Rough figures, taken from calculations and perturbed at random

approximate hybrid DFT (HSE06) predicts that an Al–Si defect pair (AlLa–SiLa) in hexagonal lanthanum oxide has a binding energy (positive if they attract) (Al_La(+1) + Si_La(+1) → Al_La–Si_La(+2)) of 0.31 eV.

approximate hybrid DFT (HSE06) gives a S–vacancy defect pair (SAs–VGa) in GaAs (gallium arsenide) (remark: v_Ga can rearrange into a lower defect) a binding energy (positive if they attract) (S_As(+1) + v_Ga(-1) → S_As–v_Ga(0)) of 1.26 eV.

approximate hybrid DFT (HSE06) predicts that a Mg–Si defect pair (MgHf–SiHf) in HfO2 (hafnium oxide) [Pca21] (remark: the host may rearrange around Mg_Hf–Si_Hf(0); the host may rearrange around Mg_Hf(0)) has a binding energy (positive if they attract) (between neutral defects) of 1.77 eV.

approximate hybrid DFT (HSE06) predicts that a C–N defect pair (CS–NS) in 2H-tungsten disulfide has a binding energy (positive if they attract) (between neutral defects) of 0.57 eV.

approximate hybrid DFT (HSE06) gives a Si–Sn defect pair (SiIn–SnIn) in c-indium oxide a binding energy (positive if they attract) (Si_In(+1) + Sn_In(+1) → Si_In–Sn_In(+2)) of -0.23 eV.

approximate hybrid DFT (HSE06) gives a Ge–vacancy defect pair (GeC–VC) in C (carbon) [Fd-3m] a binding energy (positive if they attract) (Fermi level at the valence band's top) of 5.06 eV.

approximate hybrid DFT (HSE06) gives a C–Ti defect pair (CSi–TiSi) in β-silicon nitride [P63/m] (remark: some electrons of C_Si–Ti_Si(-4) may be the host's own; C_Si–Ti_Si(-4) may not be converged) a binding energy (positive if they attract) (C_Si(-2) + Ti_Si(-2) → C_Si–Ti_Si(-4)) of 0.11 eV.

approximate hybrid DFT (HSE06) predicts that C on Si's site next to Ga on Si's site in diamond cubic Si [Fd-3m] has a binding energy (positive if they attract) (between neutral defects) of 0.47 eV.

approximate hybrid DFT (HSE06) gives an As–H defect pair (As_N–H_i) in GaN (gallium nitride) a binding energy (positive if they attract) (Fermi level at mid-gap) of 0.1 eV.

approximate hybrid DFT (HSE06) predicts that interstitial H next to interstitial H in alpha-quartz SiO2 [P3221] (remark: H_i–H_i(+2) is lower with its parts further apart) has a binding energy (positive if they attract) (H_i(+1) + H_i(+1) → H_i–H_i(+2)) of -0.67 eV.

approximate hybrid DFT (HSE06) predicts that a Be–Zr defect pair (BeAl–ZrAl) in AlN (aluminum nitride) has a binding energy (positive if they attract) (Be_Al(-1) + Zr_Al(0) → Be_Al–Zr_Al(-1)) of 0.19 eV.

approximate hybrid DFT (HSE06) predicts that a Na–vacancy defect pair (NaZn–VS) in sphalerite (zinc sulfide) has a binding energy (positive if they attract) (Na_Zn(-1) + v_S(0) → Na_Zn–v_S(-1)) of 0.64 eV.

approximate hybrid DFT (HSE06) predicts that a vacancy of O next to a vacancy of O in tetragonal SrTiO3 [I4/mcm] (remark: sensitive to the host's soft mode; the perfect host can distort, which the reference lacks; v_O–v_O(+4) may not be converged) has a binding energy (positive if they attract) (v_O(+2) + v_O(+2) → v_O–v_O(+4)) of -0.14 eV.

approximate hybrid DFT (HSE06) predicts that an Al–H defect pair (Al_Zn–H_i) in ZnTe (zinc telluride) has a binding energy (positive if they attract) (Al_Zn(+1) + H_i(+1) → Al_Zn–H_i(+2)) of -0.59 eV.

approximate hybrid DFT (HSE06) predicts that S on C's site next to interstitial C in 4H-SiC [P63mc] (remark: S_C–C_i(-1) has rearranged away from the named sites) has a binding energy (positive if they attract) (S_C(0) + C_i(-1) → S_C–C_i(-1)) of 2.35 eV.

approximate hybrid DFT (HSE06) gives an Al–Al defect pair (AlSi–AlSi) in HfSiO4 (hafnium silicate) [I41/amd] a binding energy (positive if they attract) (between neutral defects) of 1.03 eV.

approximate hybrid DFT (HSE06) gives an Al–Al defect pair (AlGa–AlGa) in beta-gallium oxide [C2/m] a binding energy (positive if they attract) (Al_Ga(0) + Al_Ga(0) → Al_Ga–Al_Ga(0)) of 0.03 eV.

approximate hybrid DFT (HSE06) predicts that a Li–S defect pair (LiZn–SO) in ZnO (zinc oxide) (remark: Li_Zn probably holds its hole too weakly here) has a binding energy (positive if they attract) (Li_Zn(-1) + S_O(0) → Li_Zn–S_O(-1)) of 0.25 eV.

approximate hybrid DFT (HSE06) gives a Te–vacancy defect pair (TeAs–VAs) in AlAs (aluminum arsenide) (remark: Te_As–v_As can rearrange into a lower defect) a binding energy (positive if they attract) (Te_As(+1) + v_As(+1) → Te_As–v_As(+2)) of -0.28 eV.

approximate hybrid DFT (HSE06) predicts that a vacancy–vacancy defect pair (VCu–VCu) in cuprite (cuprous oxide) (remark: the host may rearrange around v_Cu(0)) has a binding energy (positive if they attract) (v_Cu(0) + v_Cu(0) → v_Cu–v_Cu(0)) of 0.38 eV.

approximate hybrid DFT (HSE06) predicts that Be on In's site next to Cd on In's site in zinc-blende InP [F-43m] (remark: the host may rearrange around Be_In–Cd_In(0)) has a binding energy (positive if they attract) (Be_In(-1) + Cd_In(-1) + 2 h⁺ → Be_In–Cd_In(0)) of 0.53 eV.